Ca$_{3}$InP$_{7}$ (P2$_{1}$, No. 4) by ML-r²SCAN => maximum polar LO phonon wavenumber 451 cm-1